NpScBa$_{2}$Se$_{6}$ (#14) was studied in ML-r2SCAN+rVV10 shifted to the HSE06 gap, where its refractive index at 589 nm equals 2.62. AgSbBr6 (C2/m) was studied in ML-r2SCAN+rVV10 shifted to the HSE06 gap, where its refractive index at 589 nm equals 2.14. Within ML-r2SCAN+U shifted to the HSE06 gap, Al3OBr5 (Pmn21) is found to have a refractive index at 589 nm of 1.92. Ge$_{2}$H$_{8}$OBr (#11) was studied in ML-r2SCAN+rVV10 shifted to the HSE06 gap, where its refractive index at 589 nm equals 1.77.